Estimates, from a fitted model

For each compound: ML-estimated characteristic Debye temperature [K]; ML-estimated Young's modulus [GPa]
ZrTe<sub>0.4</sub>W<sub>1.6</sub>O<sub>8</sub>, 332 90
EuMg<sub>0.3</sub>Tl<sub>1.7</sub>, 146 48
Sr<sub>2</sub>MnO<sub>2</sub>Cu<sub>2</sub>Se<sub>2</sub> (I4/mmm), 245 90
Mn2Si (Fddd), 556 250
Lu<sub>2</sub>SiPd<sub>2</sub>, 232 110
Tm<sub>6</sub>MnNi<sub>3</sub>Sn<sub>7</sub>, 255 120
YPdO, 325 140
PbBi<sub>1.81</sub>Sb<sub>0.19</sub>Te<sub>4</sub>, 157 50